- LiScTa2 in F-43m, (100) surface: ML-GGA-PBEsol surface formation energy 1.4 J/m2
- interface between Os3Ti and amorphous ZrO2, interfacial oxygen 4.5 nm⁻²: ML-r²SCAN (remark: a learned potential made the glass) unrelaxed work of separation 3.5 J/m2